# Surrogate-model predictions for known or invented materials (not simulated directly)

At the ML-r2SCAN level, CsB10PHO14 [P3] shows a predicted band-gap deformation potential dE_g/d ln V of -0.93 eV.
At the ML-r2SCAN level, CdBeS2 [Pmc21] shows a predicted band-gap deformation potential dE_g/d ln V of -2.45 eV.
According to ML-r²SCAN+U, Ra<sub>2</sub>CoAg<sub>3</sub>Se<sub>2</sub>O<sub>13</sub> [P-1] has a predicted band-gap deformation potential dE_g/d ln V of 0.07 eV.
According to ML-r²SCAN+rVV10, Ba2P7Br [P21/m] has a predicted band-gap deformation potential dE_g/d ln V of 3.26 eV.
According to ML-r²SCAN+rVV10, MnSiSe3 [P6222] has a predicted band-gap deformation potential dE_g/d ln V of 2.19 eV.
At the ML-r2SCAN level, TlInF<sub>6</sub> [P2<sub>1</sub>/m] shows a predicted band-gap deformation potential dE_g/d ln V of -2.06 eV.
According to ML-r2SCAN, Ca<sub>2</sub>AgAsS<sub>4</sub> [Fmm2] has a predicted band-gap deformation potential dE_g/d ln V of 3.73 eV.
According to ML-r²SCAN+U, Sr<sub>9</sub>LaCo<sub>4</sub>O<sub>15</sub> [R-3c] has a predicted band-gap deformation potential dE_g/d ln V of 0.87 eV.
At the ML-r²SCAN+rVV10 level, C₈H₇BaNO₅ [P1̄, #2] shows a predicted band-gap deformation potential dE_g/d ln V of 1.65 eV.
According to ML-r2SCAN, SnLaCuSe<sub>3</sub> [Cmcm] has a predicted band-gap deformation potential dE_g/d ln V of 0.31 eV.
According to ML-r²SCAN+rVV10, BiHf5Si5BO24 [Imm2] has a predicted band-gap deformation potential dE_g/d ln V of -6.44 eV.
According to ML-r2SCAN, Y<sub>2</sub>(SO<sub>3</sub>)<sub>3</sub> [P-1] has a predicted band-gap deformation potential dE_g/d ln V of -0.09 eV.
At the ML-r²SCAN+U level, terbium cobaltite [Pnma] (remark: 4f levels left out) shows a predicted band-gap deformation potential dE_g/d ln V of -0.84 eV.
According to ML-r2SCAN, Al3Bi4BIr4O20 [C2/c] has a predicted band-gap deformation potential dE_g/d ln V of 0.29 eV.
According to ML-r²SCAN+rVV10, SmGaSn<sub>2</sub>O<sub>5</sub> [Pc] (remark: 4f levels left out) has a predicted band-gap deformation potential dE_g/d ln V of 3.83 eV.
At the ML-r²SCAN+rVV10 level, Si<sub>14</sub>H<sub>10</sub>N<sub>4</sub>O<sub>6</sub>Zn [P2<sub>1</sub>2<sub>1</sub>2] shows a predicted band-gap deformation potential dE_g/d ln V of 1.89 eV.
According to ML-r²SCAN+rVV10, ordered K<sub>2</sub>Na<sub>2</sub>Sn<sub>0.75</sub>Ge<sub>0.25</sub>Se<sub>4</sub> [P-1] has a predicted band-gap deformation potential dE_g/d ln V of -0.75 eV.
At the ML-r2SCAN level, La<sub>6</sub>Zn<sub>2</sub>Co<sub>2</sub>SiIr<sub>2</sub>S<sub>18</sub> [Pmm2] shows a predicted band-gap deformation potential dE_g/d ln V of 0.85 eV.
According to ML-r²SCAN+U, Cu3Ge4O10(OH)2 [P21/c] has a predicted band-gap deformation potential dE_g/d ln V of 0.29 eV.
At the ML-r2SCAN level, LaInTeO6 [P312] shows a predicted band-gap deformation potential dE_g/d ln V of -5.24 eV.
According to ML-r2SCAN, C<sub>13</sub>H<sub>10</sub>IN<sub>3</sub>O<sub>7</sub> [P-1] has a predicted band-gap deformation potential dE_g/d ln V of 1.32 eV.
According to ML-r²SCAN+rVV10, La<sub>5</sub>LiTe<sub>8</sub> [I-4] has a predicted band-gap deformation potential dE_g/d ln V of 1.54 eV.
At the ML-r²SCAN+rVV10 level, C<sub>8</sub>V<sub>10</sub>K<sub>4</sub>O<sub>13</sub> [C2] shows a predicted band-gap deformation potential dE_g/d ln V of 0.27 eV.